According to ML-r2SCAN with HSE06 band edges, IrO₂ in contact with H-terminated diamond(110) (remark: this method failed a lab check) has an electron barrier of 4.91 eV. At the ML-r2SCAN+rVV10 level, Cs₂I₆LuNa (P3̄m1) shows a hole mass of 1.21 m_e.